MgHgAs8 (space group P21), (10-1) surface by ML-r²SCAN → specific surface energy 0.41 J m-2
Sr4As2O (110) surface (space group I4/mmm) by ML-r2SCAN+rVV10 → specific surface energy 0.75 J m-2